Estimates from a network trained on simulations for real and hypothetical materials (not simulated directly).

Sb(0001) coating on La2O3(0001) by ML-r²SCAN+rVV10 with HSE06 band edges -> electron barrier 3.14 eV
hafnium in P6_3/mmc, no. 194, Al in dilute solid solution by ML-r2SCAN meta-GGA -> heat of solution from its element -0.63 eV
Ta10Ti4AlNi2Ir in I-4m2 by ML-r2SCAN meta-GGA -> shear modulus 75 GPa
NaTiCrO4 in Pnma, (001) surface by ML-r2SCAN meta-GGA -> surface energy 1.18 J/m2
CrIrNi2 in P4_2/mmc, no. 131 by ML-r2SCAN meta-GGA -> plasma frequency 4.55 eV
C6N2S9Te3 in P2_1/c, no. 14 by ML-r²SCAN and r²SCAN+rVV10 -> electronic permittivity 6.36
zinc tin phosphide in I-42d, no. 122, (001) slab by an ML model of the study of adsorption in HSE06+D4 (starting from r²SCAN's structures) -> adsorption energy of H by HSE06+D4 -0.43 eV
Cd3ZnTe4 in Pmm2 by ML-HSE06 hybrid DFT -> estimated band gap 1.63 eV
IrO7Pr3 in C2/m, no. 12 by ML-r2SCAN meta-GGA -> static dielectric constant 22.9
magnesium orthosilicate in Fddd, no. 70, (001) slab by ML-r2SCAN meta-GGA -> ionization potential 7.11 eV
Ca(111) coating on PbO(001) by ML-r²SCAN+rVV10 with HSE06 band edges -> electron barrier 0.17 eV
SiO2/HfO2 (amorphous, oxide dipole layer with Tl/Te = 75/25) by ML-r2SCAN meta-GGA (remark: a learned potential made the glass; this method failed a lab check; the HfO2 is largely crystalline) -> threshold shift -1.114 V
FeMgPd in F-43m, no. 216 by ML-r2SCAN meta-GGA -> bulk modulus 107 GPa
NaNb2V4S8 in I-4 by ML-r2SCAN meta-GGA -> shear modulus 44.2 GPa
CuHPO4 in R-3 by ML-r2SCAN meta-GGA -> estimated band gap 1.68 eV
K contact to diamond(100) by ML-r²SCAN with HSE06 band edges (remark: this method failed a lab check) -> electron barrier 3.95 eV